# Surrogate-model predictions (not simulated directly)

When Ca2Mo3O8 [P63mc] is calculated with ML-r2SCAN+U (remark: without LO-TO splitting), the highest optical phonon frequency at Γ is 746 1/cm. When Ra5PS3 [P2_1/m, no. 11] is calculated with ML-r2SCAN+rVV10 (remark: without LO-TO splitting), the highest optical phonon frequency at Γ is 233 1/cm. When KAg3ZrS4 [P-43m] is calculated with ML-r2SCAN+rVV10 (remark: without LO-TO splitting), the highest optical phonon frequency at Γ is 377 1/cm. When TlFeV4O12 [C2, no. 5] is calculated with ML-r2SCAN+U (remark: without LO-TO splitting), the highest optical phonon frequency at Γ is 1007 1/cm. When LaAsO3 [R3m, no. 160] is calculated with ML-r2SCAN meta-GGA (remark: without LO-TO splitting), the highest optical phonon frequency at Γ is 736 1/cm. We ran ML-r2SCAN meta-GGA on CuAl2O4 [I4_1/amd, no. 141] (remark: without LO-TO splitting) and found that its highest optical phonon frequency at Γ is 769 1/cm. We ran ML-PBE0 on CaAg12PbF16 [P2_12_12_1, no. 19] (remark: without LO-TO splitting) and found that its highest optical phonon frequency at Γ is 445 1/cm. When Ba5Sn2O9 [I4/mmm] is calculated with ML-r2SCAN meta-GGA (remark: without LO-TO splitting), the highest optical phonon frequency at Γ is 632 1/cm.